Estimates from a network trained on simulations for known or invented materials (not first-principles results):

With ML-r2SCAN meta-GGA, we obtain for amorphous Mo68Ti22Ni10 (remark: a learned potential made the glass; the modulus is about 15% above a fully relaxed glass's) an E-modulus of 140 GPa. With ML-r2SCAN+rVV10, we obtain for C<sub>3</sub>O<sub>12</sub>Zn<sub>4</sub> in No. 12 a G of 35.4 GPa. With ML-r2SCAN meta-GGA, we obtain for C and Zr on each other's sites in Zr4IrC2 in Cmcm (charge: 0) an energy required to interchange two atoms on nearby lattice sites of 9.72 eV. Calculations on Co<sub>0.54</sub>W<sub>0.07</sub>B<sub>0.39</sub> metallic glass with ML-r2SCAN meta-GGA (remark: a learned potential made the glass) yield a per-atom formation energy of -0.03 eV/atom. Calculations on I4/mmm CaO2(001) on R-3m CaCN2(11-20) with ML-r2SCAN+rVV10 with HSE06 band edges yield a barrier height for holes going from the film to the substrate of -1.05 eV. Calculations on Ga<sub>2</sub>P<sub>4</sub>SrZr(0001) surface in No. 147 with ML-r2SCAN meta-GGA yield a r²SCAN adsorption energy of H of 0.02 eV. With an ML model of the study of a defect (r2SCAN, against HSE06's band edges), we obtain for a hydrogen interstitial (H<sub>i</sub>) in B<sub>4</sub>CP<sub>4</sub>Si in No. 8 (remark: further charges may be stable) an E<sub>form</sub> (mid-gap Fermi level, growth conditions favoring the defect) of 2.73 eV. Calculations on P6/mmm ThNi2(0001) on I41/a SrWO4(112) with ML-r2SCAN+rVV10 with HSE06 band edges (remark: this method failed a lab check) yield a φ<sub>Bn</sub> of 1.21 eV. Calculations on N<sub>2</sub>SiTi<sub>3</sub> in No. 194 with ML-DFT (PBEsol) yield a bulk modulus B of 224 GPa. With ML-r2SCAN meta-GGA, we obtain for amorphous Zr67La26P7 (remark: a learned potential made the glass) a per-atom formation energy of -0.08 eV/atom. Calculations on rock salt-type MgO(001) with a Pd(001) overlayer with ML-r2SCAN+rVV10 (remark: this method failed a lab check) yield a work of interfacial separation per unit area of 1.07 J/m2. Calculations on NaSe<sub>4</sub>Y in No. 125 with ML-r2SCAN+rVV10 yield a directionally averaged lattice thermal conductivity κ<sub>l</sub> at 300 K for a monoisotopic composition (Peierls–Boltzmann equation, r2SCAN) of 2.16 W/(m K). Calculations on the AuPb<sub>2</sub>/AlGaSb<sub>2</sub>(110) contact with ML-r2SCAN with HSE06 band edges (remark: this method failed a lab check) yield a φ<sub>Bn</sub> of 0.59 eV. With ML-HSE06 + spin-orbit coupling, we obtain for the Al<sub>0.9375</sub>In<sub>0.0625</sub>As/In<sub>0.375</sub>Al<sub>0.3125</sub>Ga<sub>0.3125</sub>P heterojunction, (110) orientation, at the in-plane lattice constant of In<sub>0.5</sub>Al<sub>0.5</sub>As<sub>0.3125</sub>P<sub>0.6875</sub> (remark: this method failed a lab check) a barrier height for electrons going from the first layer to the second layer of -0.04 eV. Calculations on the orthorhombic AlGaN<sub>2</sub>(100) [wurtzite (11-20)]/tetragonal Si<sub>3</sub>Ge(110) [diamond structure (100)] heterointerface with ML-r2SCAN+rVV10 with HSE06 band edges yield a barrier height for holes going from the film to the substrate of -2.14 eV. With ML-r2SCAN with hybrid band edges, we obtain for Si<sub>0.9</sub>Al<sub>0.1</sub>O<sub>1.95</sub> deposited on GaAs (remark: a learned potential made the glass; this method failed a lab check) an electron injection barrier of 3.86 eV.